Surrogate-model predictions

WC (10-10) [P-6m2]/SrNbO3 (010) [Pnma] interface by surrogate r2SCAN+rVV10 → interfacial work of separation 3.43 J m-2
Ta (100) [Im-3m]/Au (110) [Fm-3m] interface by surrogate r2SCAN+rVV10 → interfacial work of separation 4.4 J m-2
Rh (110) [Fm-3m]/In6WO12 (11-20) [R-3] interface by surrogate r2SCAN+rVV10 (remark: this method failed a lab check: work of separation) → interfacial work of separation 1.93 J m-2
film of AgMg (110) on cubic perovskite-type KTaO3 (110) by surrogate r2SCAN+rVV10 (remark: this method failed a lab check: a work of adhesion's change between two substrates) → interfacial work of separation 1.1 J m-2